Surrogate-model predictions

- MgF2 (100) [P4_2/mnm]/Si3N4 (11-20) [P6_3/m] interface: surrogate r²SCAN+rVV10 work of separation 1.03 J/m2
- Co (111) [Fm-3m]/BN (111)B [F-43m] interface: surrogate r²SCAN+rVV10 (remark: this method failed a lab check: work of separation) work of separation 3.13 J/m2
- YB12 (100) [Fm-3m]/Nb2GaC (0001) [P6_3/mmc] interface: surrogate r²SCAN+rVV10 work of separation 5.04 J/m2
- Im-3m Na(110) on R-3m Bi4Se3(0001): surrogate r²SCAN+rVV10 work of separation 0.88 J/m2